Output of a DFT surrogate for materials that may not exist.

1. Ga5Bi5Ge2 (#217): ML-r²SCAN least unscreened plasma energy over polarisations 2.57 eV
2. BaSrCd2Sb2O (#107): ML-r²SCAN+rVV10 and r²SCAN hole Frohlich coupling 0.91